Machine-learning estimates, not calculations

β-silicon nitride in #176, Mg incorporated on the Si sublattice adjacent to a C interstitial defect (Mg_{Si}–C_{i}); estimated hybrid DFT (HSE06) (remark: shallow levels aren't counted); transition level below conduction band (-2/-4) 0.9 eV
baddeleyite (zirconium dioxide), Ge incorporated on the Zr sublattice adjacent to S incorporated on the O sublattice (Ge_{Zr}–S_{O}); ML-estimated hybrid DFT (HSE06) (remark: shallow levels aren't counted); transition level below conduction band (+4/+2) 3.54 eV
cuprite copper(I) oxide, Ta incorporated on the Cu sublattice adjacent to W incorporated on the Cu sublattice (Ta_{Cu}–W_{Cu}); ML-estimated hybrid DFT (HSE06) (remark: shallow levels aren't counted); transition level below conduction band (+2/+1) 1.22 eV
monoclinic HfO2 in P21/c, Mo on Hf's site next to interstitial H; ML-hybrid DFT (HSE06) (remark: shallow levels aren't counted); transition level below conduction band (0/-1) 1.59 eV